Surrogate-model predictions

| compound | theory | remark | result |
|---|---|---|---|
| hexagonal WS2(0001) covered by orthorhombic Cu2CdGeS4(010) | estimated r²SCAN+rVV10 | - | work of interfacial separation 0.2 J/m^2 |
| hexagonal YCuO2(10-10) covered by cubic RbI(100) | estimated r²SCAN+rVV10 | - | work of interfacial separation 0.4 J/m^2 |
| P4/mmm NbRu(101) on Pm-3m Pd3Sn(110) | estimated r²SCAN+rVV10 | - | work of interfacial separation 3.8 J/m^2 |
| cubic BaS(100) covered by L12 Ni3Si(110) | estimated r²SCAN+rVV10 | this method failed a lab check: work of separation | work of interfacial separation 1.5 J/m^2 |
| cubic CaS(100) covered by monoclinic V2Se9(110) | estimated r²SCAN+rVV10 | - | work of interfacial separation 0.3 J/m^2 |
| scheelite-type CaZnF4(112) covered by scheelite-type CaWO4(112) | estimated r²SCAN+rVV10 | - | work of interfacial separation 1.3 J/m^2 |
| D03 LaMg3(111) covered by antifluorite Rh2P(111) | estimated r²SCAN+rVV10 | - | work of interfacial separation 3.1 J/m^2 |
| monoclinic HfO2(11-1) covered by trigonal Ag2F(10-10) | estimated r²SCAN+rVV10 | this method failed a lab check: work of separation | work of interfacial separation 1.3 J/m^2 |
| monoclinic HgCdO2(11-1) covered by monoclinic NbAs2(001) | estimated r²SCAN+rVV10 | this method failed a lab check: work of separation | work of interfacial separation 3.1 J/m^2 |
| cubic ZnS(110) covered by rhombohedral RbTmS2(0001) | estimated r²SCAN+rVV10 | - | work of interfacial separation 0.2 J/m^2 |
| interface between In(101) and Ni2B(101) | estimated r²SCAN+rVV10 | this method has passed no lab check, and failed one on pairs that react | work of separation (WoS) 2.7 J/m^2 |
| tetragonal Pt2Si(100) covered by cubic Nb3Al2C(110) | estimated r²SCAN+rVV10 | - | work of interfacial separation 3.8 J/m^2 |
| CsCl-type HoRh(111) covered by hexagonal Co(0001) | estimated r²SCAN+rVV10 | - | work of interfacial separation 3.5 J/m^2 |
| Pm-3m TbZn(110) on Cmcm BaPd(010) | estimated r²SCAN+rVV10 | - | work of interfacial separation 1.3 J/m^2 |
| cubic GaP(110) covered by tetragonal FePt(101) | estimated r²SCAN+rVV10 | this method failed a lab check: work of separation | work of interfacial separation 2.2 J/m^2 |
| tetragonal Cu2ZnGeS4(110) covered by orthorhombic CdP2(100) | estimated r²SCAN+rVV10 | - | work of interfacial separation 0.7 J/m^2 |